{"compound": "CsTlHgS2", "space_group": "P2/c", "method": "ML-HSE06", "predicted band-gap energy [eV]": 2.26}
{"compound": "Bi2HgO6", "space_group": "P42/mnm", "method": "ML-HSE06", "predicted band-gap energy [eV]": 0.00}
{"compound": "RbBaBiO4", "space_group": "I4mm", "method": "ML-HSE06", "predicted band-gap energy [eV]": 2.39}
{"compound": "Sc2Ge2O7", "space_group": "P41212", "method": "ML-HSE06", "predicted band-gap energy [eV]": 6.02}
{"compound": "Ag2ZnPtS4", "space_group": "C2/m", "method": "ML-HSE06", "predicted band-gap energy [eV]": 1.13}
{"compound": "RbBaAuSe4", "space_group": "I4mm", "method": "ML-HSE06", "predicted band-gap energy [eV]": 0.87}
{"compound": "TiV3Ge2C2", "space_group": "P3m1", "method": "ML-HSE06", "predicted band-gap energy [eV]": 0.00}
{"compound": "Hf4CoNi3", "space_group": "Pmm2", "method": "ML-HSE06", "predicted band-gap energy [eV]": 0.00}